Machine-learning estimates, not calculations

GeO2 (P3121), interstitial Co, q = +3, α-quartz / ML-r2SCAN / hopping barrier for long-range diffusion: 0.5 eV